Surrogate-model predictions

crystal	functional	work per unit area to separate the interface into two free surfaces [J m⁻²]
cubic Co$_{2}$FeGa (111)/rhombohedral Bi (0001)	ML-predicted r2SCAN+rVV10	1.81
orthorhombic W$_{2}$C (010)/hexagonal FeSn (10-10)	ML-predicted r2SCAN+rVV10	3.49